Estimates for ideal, clean interfaces

film of ZrIr3(100) [Pm-3m] on CaMg2Bi2(0001) [P-3m1]
functional: ML-predicted r2SCAN+rVV10
remark: this method failed a lab check: work of separation
work of separation: 2.9 J/m²

film of Ir3Si(001) [I4/mcm] on NbIr(110) [P4/mmm]
functional: ML-predicted r2SCAN+rVV10
work of separation: 5.83 J/m²

film of Ru(10-10) [P6_3/mmc] on OsAl2(001) [I4/mmm]
functional: ML-predicted r2SCAN+rVV10
remark: this method failed a lab check: work of separation
work of separation: 4.36 J/m²

Pm-3m TmIn3(100) on P4/mmm NbRu(111)
functional: ML-predicted r2SCAN+rVV10
work of separation: 3.48 J/m²

film of AlSb(110) [F-43m] on CdCN2(01-12) [R-3m]
functional: ML-predicted r2SCAN+rVV10
work of separation: 0.57 J/m²

film of Mg(0001) [P6_3/mmc] on BiAlO3(11-20) [R3c]
functional: ML-predicted r2SCAN+rVV10
remark: this method failed a lab check: work of separation
work of separation: 2.36 J/m²

I4/mcm Ta5Si3(110) on Pm-3m ErMg(100)
functional: ML-predicted r2SCAN+rVV10
work of separation: 3.2 J/m²

film of Li(100) [Im-3m] on TaSb2(10-1) [C2/m]
functional: ML-predicted r2SCAN+rVV10
work of separation: 1.8 J/m²

Ta(110) on Mg-ended KMgF3(001) (cubic perovskite structure)
functional: ML-predicted r2SCAN+rVV10
remark: this method failed a lab check: a work of adhesion's change between two substrates
work of separation: 0.61 J/m²

film of TiSi2(001) [Cmcm] on IrO2(101) [P4_2/mnm]
functional: ML-predicted r2SCAN+rVV10
work of separation: 4.35 J/m²

film of Ti2GaC(0001) [P6_3/mmc] on V3B4(001) [Immm]
functional: ML-predicted r2SCAN+rVV10
work of separation: 4.49 J/m²

film of Co(110) [Fm-3m] on Ag(100) [Fm-3m]
functional: ML-predicted r2SCAN+rVV10
work of separation: 2.6 J/m²

film of SrZn2As2(10-11) [P-3m1] on Y3Al5O12(110) [Ia-3d]
functional: ML-predicted r2SCAN+rVV10
work of separation: 1.27 J/m²

Pm-3m CoGa(110) on P63/mmc Ti(10-11)
functional: ML-predicted r2SCAN+rVV10
work of separation: 4.13 J/m²

film of ZrTe5(010) [Cmcm] on YbPd(110) [Pm-3m]
functional: ML-predicted r2SCAN+rVV10
work of separation: 1.32 J/m²

Fm-3m Li3Sb(111) on P-3m1 PtS2(0001)
functional: ML-predicted r2SCAN+rVV10
work of separation: 0.74 J/m²